monoclinic P2Se2O9 in Cc, no. 9 by ML-r2SCAN meta-GGA (remark: without LO-TO splitting) -> maximum zone-center phonon frequency (no LO-TO splitting) 1177 1/cm
face-centered cubic Rh, Sb as a dilute alloying solute by ML-r2SCAN meta-GGA -> heat of solution with respect to the pure elemental solute -0.50 eV
orthorhombic SnFe15Mg20Ge16B2 in Pmma, no. 51 by ML-DFT (PBEsol) -> E_form -0.20 eV per atom
AlP (110)–Sr5Ge3 interface by ML-r2SCAN meta-GGA -> interfacial energy 0.15 J m-2
Na2CuMnO4 in P2 by ML-r²SCAN+U -> electron effective mass 2.9 mₑ
In0.5Ga0.5Sb/In0.3125Al0.6875As0.125Sb0.875 heterojunction (substrate: In0.125Al0.875Sb(001)) by ML-HSE06 + SOC (remark: this method failed a lab check) -> ΔEv (In0.5Ga0.5Sb relative to In0.3125Al0.6875As0.125Sb0.875) 0.41 eV
YAsSe in I4/mmm, (112) surface by ML-r2SCAN meta-GGA -> specific surface energy 0.68 J m-2
P6/mmm NbB2(10-11) on I-42d CuGaS2(110) by ML-r²SCAN+rVV10 (remark: this method failed a lab check) -> work of separation 1.23 J m-2
YNb4In2SiSnB2 in P2/m by ML-DFT (PBEsol) -> electrical resistivity at 300 K 44.0 micro-ohm cm
In0.875Ga0.125Sb/In0.625Al0.375Sb heterojunction (substrate: GaSb(001)) by ML-HSE06 + SOC (remark: this method failed a lab check) -> ΔEv (In0.875Ga0.125Sb relative to In0.625Al0.375Sb) 0.24 eV
tetragonal Tc2VGe in P4/mmm, no. 123, (001)-oriented surface by ML-DFT (PBEsol) -> specific surface energy 2.26 J m-2
monolayer WSSe (S side down) on Pd(100) by ML-r²SCAN+rVV10 -> Wad (unrelaxed) 1.50 J m-2